Rough figures, taken from calculations and perturbed at random.

In this work, the transition level above valence band (0/-1) for the La–W complex (LaHf–WHf) in HZO (Pc, atomically ordered alloy) at the approximate PBE0 level is about 4.40 eV.
The approximate HSE06 transition level above valence band (0/-2) for a sulfur–zinc divacancy (VS–VZn) in zinc-blende ZnS (F-43m) is 3.17 eV.
In the approximate PBE0 description of the Hf–F complex (Hf_In–F_i) in IGZO (P2/m, atomically ordered alloy) (remark: the host may rearrange around Hf_In–F_i(+1); Hf_In–F_i can rearrange into a lower defect), the transition level above valence band (+1/0) is about 1.1 eV.
Method: approximate HSE06; property: transition level above valence band (0/-2); structure: a Si monovacancy (VSi) in alpha-quartz silica (remark: the host may rearrange around v_Si(-2)); value: 3.56 eV.
We report the approximate PBE0 transition level above valence band (+4/+2) for a vacancy of O next to a vacancy of O in Si2N2O (Cmc21) (remark: v_O–v_O(+4) may not be converged) as about 0.65 eV.
For reference, the approximate r²SCAN transition level above valence band (+2/+1) for the Ga–Si complex (GaIn–SiIn) in bixbyite indium oxide (Ia-3) is 0.2 eV.
With approximate PBE0, the transition level above valence band (+3/+2) for C on O's site next to Hf on Ga's site in beta-Ga2O3 (C2/m) (remark: the host may rearrange around C_O–Hf_Ga(+3); the host may rearrange around C_O–Hf_Ga(+2)) is 2.19 eV.
For the transition level above valence band (+1/0) for the Sc–Zr complex (ScAl–ZrAl) in aluminum nitride, the approximate HSE06 value is about 4.06 eV.
The transition level above valence band (+1/-1) for the P–O complex (P_Ge–O_i) in zinc-blende SiGe (atomically ordered alloy), according to approximate HSE06, is 0.29 eV.
For reference, the approximate HSE06 transition level above valence band (+1/0) for the As–P complex (AsN–PN) in gallium nitride is about 0.72 eV.
The approximate r²SCAN result for the transition level above valence band (0/-2) of a vacancy of Zn next to a vacancy of Zn in zinc-blende ZnS (F-43m) (remark: v_Zn–v_Zn(0) can rearrange into a lower defect; v_Zn–v_Zn can rearrange into a lower defect) is 0.45 eV.
